Estimates, from a fitted model

For each compound: ML-estimated bulk modulus [GPa]; ML-estimated Debye temperature [K]; ML-estimated shear modulus [gigapascals]; ML-estimated Youngs modulus [GPa]; ML-estimated formation enthalpy [eV/atom]
SnMo6S7.8O0.2 is 83 276 32.2 80 -0.71
Ti2TeS3 is 39.0 268 23.2 57 -1.29
Mn3SnS2O12 is 65 398 32.9 80 -1.82
Zr4Si is 112 342 65 170 -0.54
MoF2 is 57 278 21.7 56 -2.21
Ni2CaSb2 is 80 255 28.4 76 -0.57
HgGeO3 is 126 286 35.4 100 -1.33
Cs0.75K0.25ClO4 is 16.3 192 6.8 17 -0.74
AuCO (P6mm) is 31.8 193 17.0 43 -0.19
Ga2Fe3Ti3O12 is 164 550 68 180 -2.50
NiH2SeO5 is 54 403 29.8 76 -1.04
Mo3Sr3N is 56 220 25.3 64 -0.19
MnFeO3 is 176 532 70 190 -1.87
Nd7V3O18 is 117 395 51 140 -3.40
Ag0.98Pd0.02 is 106 229 31.2 90 -0.01
Ni3Bi is 142 250 46.7 130 -0.02
Ru2.6Ni0.4P is 257 358 94 260 -0.37
Rb4Sc2Te2Se3 is 22.8 165 11.8 31 -1.53
Ga4NiS7 is 46.8 300 25.0 65 -0.85
B2.197Ga0.2Mn0.588O4 is 186 791 91 230 -2.58
Mo2AsN2 is 238 477 119 290 -0.44
CsLiCl2 is 19.3 198 9.5 24 -2.22
Pd3GdS4 is 114 264 32.7 80 -0.99
ZrSb (Fm-3m) is 94 289 54 140 -0.91